| Crystal | Symmetry | Functional | Shear modulus G [GPa] |
|---|---|---|---|
| monoclinic NaLi7Mn2Pd2O12 | C2 | ML-r2SCAN+U | 69 |
| orthorhombic Ba2Ta3AlO11 | Pnma | ML-r²SCAN | 77 |